{"compound": "Rb2PdPtS3", "space_group": "Fmmm", "method": "ML-r2SCAN+rVV10", "estimated VBM–CBM gap [eV]": 1.1}
{"compound": "LaScO3/PbTiO3 heterostructure, pseudomorphic on LaLuO3(001)", "method": "an ML model of a dielectric-dependent hybrid + spin-orbit coupling", "remark": "this method failed a lab check", "conduction-band edge of PbTiO3 above that of LaScO3 [eV]": -2.8}